All results below come from a machine-learned surrogate that estimates what the named method would give; none is a calculation or measurement. Some random noise has been added.

Based on ML-r2SCAN, the work of separation (relaxed, with the impurity staying on whichever surface gives the lower energy) for an overlayer of Cr(110) on Pb-ended PbTiO3(100) (tetragonal perovskite structure) with N at a dose of 1.0e15 cm^-2 at the buried interface (remark: not checked against measurements) is estimated at about 0.5 J/m².
We report the ML-HSE06 neutral-pair binding energy (positive when the pair is more stable than its separate neutral parts) for a complex of the Mo interstitial and substitutional F on the Ge site at nearest-neighbour separation in germanium as 2.5 eV.
According to ML-r2SCAN, the dopant segregation energy (best interface site relative to the semiconductor interior, negative if the interface is preferred) for an interstitial Zr atom in the interfacial region of Nb3Ge/Ge(110) (remark: an idealized interface) equals about -3.10 eV.
The ML-r2SCAN result for the segregation energy (negative when the best interface site is more stable than a site inside the semiconductor) of an interstitial B atom at the Ge(110) face beneath a layer of EuSi2 (ThSi2 type) (remark: an idealized interface) is -3.2 eV.
This section concerns the Hf interstitial and a vacancy on the Zn sublattice in adjacent positions in the wurtzite ZnO lattice, whose neutral-state binding energy in ML-HSE06 is 8.5 eV.
With ML-HSE06, the defect-pair binding energy for Re on the Zn sublattice paired with Au on the Zn sublattice at nearest-neighbour distance in zinc-blende ZnTe (remark: all defects neutral) is 2.48 eV.
The relaxed film-substrate work of separation obtained with ML-r2SCAN for a film of In(101) on TaN-ended Ta2N(-12-11) (ε-Fe2N structure) with 2.9 H atoms per square nanometre at the interface (remark: not checked against measurements) is 1.7 J/m².
Here the interfacial work of separation (both surfaces relaxed, impurity retained by the one that binds it more strongly) for Al(111) bonded to V-ended aluminium diboride-type VB2(0001) with N impurities at 9.7e14 cm⁻² in between (remark: not checked against measurements) is given by ML-r2SCAN as 2.8 J/m².
For the work of separation (relaxed, with the impurity staying on whichever surface gives the lower energy) for a layer of Ru(0001) on a substrate of BaO-ended cubic perovskite-type BaSnO3(001) with 9.8e14 atoms/cm² of F sandwiched between them (remark: this method failed a lab check: a work of adhesion's change between two substrates), the ML-r2SCAN+rVV10 value is about 1.4 J/m².
ML-r2SCAN interface segregation energy for the Cr_i defect located at the Si(110)/Sr boundary (remark: an idealized interface): -1.6 eV.
The entry for the nearest-neighbour pair of a vacancy left by a missing Ga atom and S occupying one As site in InGaAs2 (P-4m2) records the ML-HSE06 complex binding energy (sum of the two neutral formation energies minus that of the neutral pair) as 1.28 eV.
